KTl3In2Cl6 (space group C2/m) | ML-r2SCAN+rVV10 | estimated band gap with SOC 2.16 eV
Rb3NaSc2Cl9 (space group P-3m1) | ML-HSE | estimated band gap with SOC 0.24 eV